Estimated by a model fitted to DFT

film of TaC(100) on TbZn(110) by ML-estimated r²SCAN+rVV10 => interface separation energy 2.33 J/m2
film of Pd(110) on Ru5Si3(100) by ML-estimated r²SCAN+rVV10 => interface separation energy 4.36 J/m2
P63/mmc LaSeF(0001) on P63mc ZnS(10-10) [4H polytype] by ML-estimated r²SCAN+rVV10 => interface separation energy 0.69 J/m2
film of NdZn(111) on ε-GaSe(0001) by ML-estimated r²SCAN+rVV10 (remark: this method failed a lab check: work of separation) => interface separation energy 1.32 J/m2
Fm-3m NiSi2(110) on Cmcm HfSi2(021) by ML-estimated r²SCAN+rVV10 => interface separation energy 1.96 J/m2
film of KO(110) on MgO2H2(0001) by ML-estimated r²SCAN+rVV10 => interface separation energy 0.51 J/m2
I4/m Nb5Se4(110) on Pm-3m TmAu(100) by ML-estimated r²SCAN+rVV10 => interface separation energy 2.08 J/m2
film of ScPd3(110) on MgAl2O4(100) by ML-estimated r²SCAN+rVV10 (remark: this method failed a lab check: work of separation) => interface separation energy 2.62 J/m2
film of Ag(111) on PbBr2(100) by ML-estimated r²SCAN+rVV10 (remark: this method failed a lab check: work of separation) => interface separation energy 0.35 J/m2
film of TmIn3(111) on AlN(0001)B by ML-estimated r²SCAN+rVV10 (remark: this method failed a lab check: work of separation) => interface separation energy 2.79 J/m2
film of NiSi(001) on CaTa4O11(10-12) by ML-estimated r²SCAN+rVV10 (remark: this method failed a lab check: work of separation) => interface separation energy 1.9 J/m2
film of Co2B(101) on BaTi2O5(10-1) by ML-estimated r²SCAN+rVV10 (remark: this method failed a lab check: work of separation) => interface separation energy 1.36 J/m2
Fm-3m Pb(100) on P3121 GeO2(10-11) by ML-estimated r²SCAN+rVV10 (remark: this method failed a lab check: work of separation) => interface separation energy 1.14 J/m2
Fm-3m ThSe(100) on P-3m1 Ag2F(10-10) by ML-estimated r²SCAN+rVV10 => interface separation energy 2.71 J/m2
film of In(001) on Pd(110) by ML-estimated r²SCAN+rVV10 => interface separation energy 3.6 J/m2
film of Ta5N6(10-10) on SrSb2O6(10-12) by ML-estimated r²SCAN+rVV10 (remark: this method failed a lab check: work of separation) => interface separation energy 2.98 J/m2
film of Ta(110) on Na2O(110) (antifluorite structure) by ML-estimated r²SCAN+rVV10 (remark: this method failed a lab check: a work of adhesion's change between two substrates) => work of interfacial separation per unit area 1.91 J/m2
film of AuSn4(001) on Th3N4(0001) by ML-estimated r²SCAN+rVV10 (remark: this method failed a lab check: work of separation) => interface separation energy 1.01 J/m2
Cmce KO(010) on P42/mnm MgF2(100) by ML-estimated r²SCAN+rVV10 => interface separation energy 0.34 J/m2
Pm-3m HoTl(100) on P63/mmc ZrNi3(0001) by ML-estimated r²SCAN+rVV10 => interface separation energy 3.33 J/m2
film of ZrSi(001) on TaIr3(100) by ML-estimated r²SCAN+rVV10 => interface separation energy 4.93 J/m2
P63/mmc Cd(10-11) on P63/mmc LaSeF(10-10) by ML-estimated r²SCAN+rVV10 (remark: this method failed a lab check: work of separation) => interface separation energy 0.45 J/m2
film of Si3Ge(210) [diamond structure (310)] on KTbS2(10-14) by ML-estimated r²SCAN+rVV10 => interface separation energy 0.82 J/m2
Fm-3m Al(100) on Pm-3m PdCu3(111) by ML-estimated r²SCAN+rVV10 => interface separation energy 3.28 J/m2